# A fitted model's guesses (not calculations)

ML-r²SCAN with HSE06 band edges run on scheelite-type CaSeO4, substitutional Li on the Ca site (remark: further charges may be stable) finished: ε(+/0) − Ev = 0.90 eV
ML-r2SCAN run on TaCuBa2Te5 [P21/c, no. 14], neutral Te vacancy, Te-rich regime finished: defect formation enthalpy ΔHf = 2.03 eV
ML-r2SCAN run on a-SiO2/a-HfO2 (oxide layer: 75% Pm + 25% Sc) (remark: a learned potential made the glass; this method failed a lab check; the HfO2 is largely crystalline) finished: threshold-voltage change (ΔVTH) = -0.469 V
ML-r²SCAN+U run on VIn3O7 [Cmcm, no. 63] finished: average electron effective mass = 1.44 m₀
ML-r2SCAN run on Al3Si [P2/c], (010) surface finished: carbon adsorption energy calculated with the r²SCAN functional = 2.64 eV
ML-r²SCAN and r²SCAN+rVV10 run on Rb2Te [Pnma, no. 62] finished: static εr = 7.3
ML-r2SCAN run on BeCu (210) surface [Pm-3m, no. 221] finished: workfunction = 4.59 eV
ML-r²SCAN with HSE06 band edges run on Y3O4Br [Cmcm, no. 63], substitutional N on the O site (remark: further charges may be stable) finished: ε(0/−) − Ev = 2.36 eV